Surrogate-model predictions for known or invented materials:

NO2SbTi2 (110) (Amm2, No. 38)
functional: ML-r2SCAN
electron work function: 4.34 eV

CaF10Mo2O4Tl4 (P-1, No. 2)
functional: ML-r2SCAN
remark: without LO-TO splitting
ω_max(Γ): 950 cm⁻¹